Neural-network predictions for known or invented materials

| formula | method | remark | estimated Tauc gap [eV] |
|---|---|---|---|
| amorphous Si45Ni28Na27 oxide | ML-r²SCAN with HSE06's shift | a learned potential made the glass; this method failed a lab check | 4.87 |
| amorphous Si59La21B15Zr5 oxynitride with 11% N | ML-r²SCAN with HSE06's shift | a learned potential made the glass; this method failed a lab check | 5.45 |
| 83SiO$_2$–13.5Al$_2$O$_3$–3.5Nb$_2$O$_5$ glass (mol%) | ML-r²SCAN with HSE06's shift | a learned potential made the glass; this method failed a lab check | 4.94 |
| Pb$_7$Se$_{52}$S$_{41}$ glass | ML-r²SCAN with HSE06's shift | a learned potential made the glass; this method failed a lab check | 1.48 |
| As$_{60}$Ga$_{12}$Se$_{28}$ glass | ML-r²SCAN with HSE06's shift | a learned potential made the glass; this method failed a lab check | 1.04 |
| B$_{0.57}$Hf$_{0.43}$O$_{1.044}$N$_{0.447}$ glass | ML-r²SCAN with HSE06's shift | a learned potential made the glass; this method failed a lab check | 4.27 |
| 72.2Ta$_2$O$_5$–26.1SiO$_2$–1.7B$_2$O$_3$ glass (mol%) | ML-r²SCAN with HSE06's shift | a learned potential made the glass; this method failed a lab check | 4.78 |
| amorphous Nb59Ba41 oxide | ML-r²SCAN with HSE06's shift | a learned potential made the glass; this method failed a lab check | 4.73 |
| Si$_3$Te$_{97}$ glass | ML-r²SCAN with HSE06's shift | a learned potential made the glass; this method failed a lab check | 0.50 |
| 53.6ZrO$_2$–19Ta$_2$O$_5$–27.4TiO$_2$ glass (mol%) | ML-r²SCAN with HSE06's shift | a learned potential made the glass; this method failed a lab check | 4.42 |
| amorphous Sn73Te16Ge6Si5 oxide | ML-r²SCAN with HSE06's shift | a learned potential made the glass; this method failed a lab check | 2.69 |
| 69Ta$_2$O$_5$–26La$_2$O$_3$–5Bi$_2$O$_3$ glass (mol%) | ML-r²SCAN with HSE06's shift | a learned potential made the glass; this method failed a lab check | 4.71 |